Output of a DFT surrogate (not simulated directly)

Compound, Functional, Remark, "Φ_m,eff [eV]"
WNi on amorphous HfSiO4, ML-r2SCAN, a learned potential made the glass; this method failed a lab check, 4.44